Machine-learning estimates, not calculations

Mg on Al's site next to S on O's site in θ-Al2O3 in C2/m was studied in ML-HSE06 (remark: shallow levels aren't counted), where its (4+/2+) CTL above the VBM equals 0.81 eV.

Within surrogate HSE06, In on B's site next to Sb on B's site in h-BN in P63/mmc is found to have a binding energy of the complex ((In_B-Sb_B)[2+] from In_B[0] + Sb_B[2+], positive if bound) of 0.22 eV.

The Al–Fe complex (Al_Hf–Fe_Hf) in monoclinic hafnium(IV) oxide in P2_1/c was studied in ML-HSE06 (remark: shallow levels aren't counted), where its (+/0) CTL above the VBM equals 0.64 eV.

The Ag–B complex (Ag_Si–B_Si) in 4H-carborundum was studied in ML-estimated HSE06, where its binding energy of the complex ((Ag_Si-B_Si)[−] from Ag_Si[0] + B_Si[−], positive if bound) equals 0.54 eV.